Machine-learning estimates for materials that may not exist (not first-principles results)

ML-r²SCAN with HSE06 band edges predicts that O on Sb's site in Nb2Ir2GaSb (I-42d) (remark: further charges may be stable) has an E(1+/0) - E_VBM of 0.25 eV.